Machine-learning estimates for known or invented materials.

Task: estimate the ML-r2SCAN meta-GGA result for BaMn6Te4 [P-6m2, No. 187].
Answer: resistivity times mean free path 58.6 ×10⁻¹⁶ Ω m²

Q: What does ML-r2SCAN meta-GGA give for Sc4C2GaS [P-6m2]?
A: The resistivity times mean free path is 28.7 ×10⁻¹⁶ Ω m².

Task: estimate the ML-r2SCAN meta-GGA result for Eu2GaIrO6 [P21/c].
Answer: resistivity times mean free path 56.4 ×10⁻¹⁶ Ω m²

Q: What does ML-r2SCAN meta-GGA give for MnFeCo2P2 [Pmc21, No. 26]?
A: The resistivity times mean free path is 63.2 ×10⁻¹⁶ Ω m².

Q: What does ML-r2SCAN meta-GGA give for ZrY2SbAs [P4/nmm, No. 129]?
A: The resistivity times mean free path is 27.3 ×10⁻¹⁶ Ω m².

Task: estimate the ML-r2SCAN meta-GGA result for MgAg12Zn6 [R-3, No. 148].
Answer: resistivity times mean free path 11.2 ×10⁻¹⁶ Ω m²

Q: What does ML-r2SCAN meta-GGA give for MnNiAl4 [P4/mmm]?
A: The resistivity times mean free path is 17.8 ×10⁻¹⁶ Ω m².

Q: What does ML-r2SCAN meta-GGA give for SrY2AgRh5 [P4/mmm]?
A: The resistivity times mean free path is 13.1 ×10⁻¹⁶ Ω m².

Q: What does ML-r2SCAN meta-GGA give for RuPtP [Pnma]?
A: The resistivity times mean free path is 15.1 ×10⁻¹⁶ Ω m².

Task: estimate the ML-r2SCAN+rVV10 result for IrHf2Te4 [Immm, No. 71].
Answer: resistivity times mean free path 27.7 ×10⁻¹⁶ Ω m²

Task: estimate the ML-r2SCAN meta-GGA result for CdIn3 [P63/mmc, No. 194].
Answer: resistivity times mean free path 9.1 ×10⁻¹⁶ Ω m²

Task: estimate the ML-r2SCAN+rVV10 result for La3RhTe2 [I4/mmm, No. 139].
Answer: resistivity times mean free path 24.7 ×10⁻¹⁶ Ω m²

Q: What does ML-r2SCAN meta-GGA give for EuLi2Sb2 [I4/mmm, No. 139]?
A: The resistivity times mean free path is 44.8 ×10⁻¹⁶ Ω m².

Task: estimate the ML-r2SCAN meta-GGA result for Fe3PtO [Pm-3m, No. 221].
Answer: resistivity times mean free path 13.1 ×10⁻¹⁶ Ω m²

Task: estimate the ML-r2SCAN meta-GGA result for V6Cd2Se [P-62m, No. 189].
Answer: resistivity times mean free path 27.7 ×10⁻¹⁶ Ω m²

Task: estimate the ML-r2SCAN meta-GGA result for Zr37CrSe32 [C2/c, No. 15].
Answer: resistivity times mean free path 40.9 ×10⁻¹⁶ Ω m²